# Machine-learning estimates for real and hypothetical materials (not simulated directly)

Calculations on largely disordered Y3Ti on amorphous Al2O3 with ML-r2SCAN (remark: a learned potential made the glass) yield a unrelaxed work of separation of 4.5 J/m².